Estimates, from a fitted model

For each compound: ML-estimated thermal conductivity [W/(cm K)]; ML-estimated formation enthalpy [eV/atom]
TaNiSn | 0.108 -0.22
ZnSnP₀.₂As₁.₈ | 0.0272 -0.25
SrH₄SO₆ | 0.0104 -1.75
Rb₃CaNd₃TiSe₉ | 0.0063 -1.83
Zn₄TeP₂ | 0.0231 -0.38
SmTiHO₄ | 0.0186 -3.07
LaSbTe₃ | 0.0084 -0.94
KBeP | 0.117 -0.58